Formula & Functional & Remark & Result \\
\hline
interface of GaAs0.75P0.25 with In0.625Ga0.375P grown on Si0.5Ge0.5(001) & ML-HSE06 + SOC & this method failed a lab check & valence-band edge of GaAs0.75P0.25 above that of In0.625Ga0.375P 0.27 eV \\
Zn0.1875Mg0.8125Te/Hg0.0625Cd0.9375Te on GaSb(001) & ML-HSE06 + SOC & this method failed a lab check & valence-band edge of Zn0.1875Mg0.8125Te above that of Hg0.0625Cd0.9375Te -0.71 eV \\
interface of GaAs0.5625P0.4375 with In0.1875Al0.8125As grown on GaAs(001) & ML-HSE06 + SOC & this method failed a lab check & valence-band edge of GaAs0.5625P0.4375 above that of In0.1875Al0.8125As 0.25 eV \\
AlP/CdS0.75Se0.25 on AlAs0.625P0.375(001) & ML-HSE06 + SOC & this method failed a lab check & valence-band edge of AlP above that of CdS0.75Se0.25 0.25 eV \\
interface of Al0.875Ga0.125Sb with In0.125Al0.875Sb grown on In0.5Al0.5Sb(001) & ML-HSE06 + SOC & this method failed a lab check & valence-band edge of Al0.875Ga0.125Sb above that of In0.125Al0.875Sb 0.03 eV \\
interface of In0.4375Ga0.5625As with InAs0.625P0.375 grown on In0.35Ga0.65As(001) & ML-HSE06 + SOC & this method failed a lab check & valence-band edge of In0.4375Ga0.5625As above that of InAs0.625P0.375 0.01 eV \\
interface of Al0.25Ga0.75Sb with In0.5Al0.5Sb grown on In0.875Al0.125As(001) & ML-HSE06 + SOC & this method failed a lab check & valence-band edge of Al0.25Ga0.75Sb above that of In0.5Al0.5Sb -0.04 eV \\
interface of CdSe with In0.75Al0.25As0.75Sb0.25 grown on InP(110) & ML-HSE06 + SOC & this method failed a lab check & valence-band edge of CdSe above that of In0.75Al0.25As0.75Sb0.25 -1.06 eV \\